Estimated by a model fitted to DFT

- m-HfO2, (H_i–Ni_i) defect complex: ML-HSE06 (remark: shallow levels aren't counted) (+3/+2) defect level above the top of the valence band 2.08 eV